Estimated by a model fitted to DFT

According to ML-r2SCAN+rVV10, P63/mmc Tm(10-10) on C2/c LaNbO4(010) (remark: this method failed a lab check: work of separation) has a work per unit area to separate the interface into two free surfaces of 1.9 J m-2. At the ML-r2SCAN+rVV10 level, P63/mmc NiAs(10-11) on Aem2 Ta3S2(010) shows a work per unit area to separate the interface into two free surfaces of 0.9 J m-2. According to ML-r2SCAN+rVV10, Pm-3m CoAl(110) on P63/mmc Os(10-11) has a work per unit area to separate the interface into two free surfaces of 5.2 J m-2. At the ML-r2SCAN+rVV10 level, a cubic ScB₁₂(100)/cubic Nb₃Ge(110) junction shows a work per unit area to separate the interface into two free surfaces of 5 J m-2. According to ML-r2SCAN+rVV10, a Mn5Si3-type Y₅Si₃(0001)/rock-salt InTe(111) junction has a work per unit area to separate the interface into two free surfaces of 2.2 J m-2. According to ML-r2SCAN+rVV10, P-6m2 NbN(10-10) on R-3m Sb(01-15) has a work per unit area to separate the interface into two free surfaces of 0.4 J m-2. At the ML-r2SCAN+rVV10 level, Cmcm TiSi2(021) on R-3m RbTmS2(10-14) (remark: this method failed a lab check: work of separation) shows a work per unit area to separate the interface into two free surfaces of 0.7 J m-2. At the ML-r2SCAN+rVV10 level, P6/mmm YSi2(11-20) on P4/nmm PaAs2(001) shows a work per unit area to separate the interface into two free surfaces of 1 J m-2. According to ML-r2SCAN+rVV10, Pnnm FeSe2(010) on Cmc21 Si2N2O(110) has a work per unit area to separate the interface into two free surfaces of 1 J m-2. At the ML-r2SCAN+rVV10 level, I4/mmm TiGa3(112) on Fd-3m MgSc2S4(100) (remark: this method failed a lab check: work of separation) shows a work per unit area to separate the interface into two free surfaces of 1.2 J m-2. According to ML-r2SCAN+rVV10, a hexagonal Nb₂GaC(101̄0)/CrB-type NiB(010) junction has a work per unit area to separate the interface into two free surfaces of 2.2 J m-2. At the ML-r2SCAN+rVV10 level, a hexagonal WC(101̄1)/cubic PtAl(110) junction shows a work per unit area to separate the interface into two free surfaces of 4.1 J m-2. According to ML-r2SCAN+rVV10, a hexagonal AuSn(0001)/A15 Nb₃Au(111) junction has a work per unit area to separate the interface into two free surfaces of 3.5 J m-2. At the ML-r2SCAN+rVV10 level, a B2 ErMg(110)/antifluorite Mg₂Si(110) junction (remark: this method failed a lab check: work of separation) shows a work per unit area to separate the interface into two free surfaces of 1.9 J m-2. According to ML-r2SCAN+rVV10, a TaN(101̄0) (P6̄2m)/cubic RuAl(100) junction has a work per unit area to separate the interface into two free surfaces of 5.7 J m-2. At the ML-r2SCAN+rVV10 level, a tetragonal TiSb₂(110)/tetragonal Hf₂Si(001) junction shows a work per unit area to separate the interface into two free surfaces of 2.9 J m-2. According to ML-r2SCAN+rVV10, a half-Heusler YPtSb(110)/tetragonal InGaP₂(112) [zincblende (110)] junction has a work per unit area to separate the interface into two free surfaces of 1.3 J m-2. At the ML-r2SCAN+rVV10 level, R-3m PdCoO2(0001) on I41/amd LuPO4(110) (remark: this method failed a lab check: work of separation) shows a work per unit area to separate the interface into two free surfaces of 1.7 J m-2. According to ML-r2SCAN+rVV10, an orthorhombic CaBr₂(110)/hexagonal BeO(112̄0) junction has a work per unit area to separate the interface into two free surfaces of 0.3 J m-2. At the ML-r2SCAN+rVV10 level, an orthorhombic YF₃(010)/hexagonal CrSi₂(101̄0) junction shows a work per unit area to separate the interface into two free surfaces of 0.9 J m-2. At the ML-r2SCAN+rVV10 level, a cubic MgAu(111)/rhombohedral RbLuS₂(101̄4) junction (remark: this method failed a lab check: work of separation) shows a work per unit area to separate the interface into two free surfaces of 0.7 J m-2. At the ML-r2SCAN+rVV10 level, Sn(100) on MgTiO3(0001) (ilmenite structure) (remark: this method failed a lab check: a work of adhesion's change between two substrates) shows a reversible work per unit area to separate the interface into two free surfaces of 0.6 J m-2. At the ML-r2SCAN+rVV10 level, a fcc Pb(100)/tetragonal Ag₂BaGeS₄(001) junction (remark: this method failed a lab check: work of separation) shows a work per unit area to separate the interface into two free surfaces of 0.5 J m-2. According to ML-r2SCAN+rVV10, a cubic CoSi(110)/hexagonal BeO(101̄0) junction (remark: this method failed a lab check: work of separation) has a work per unit area to separate the interface into two free surfaces of 0.9 J m-2.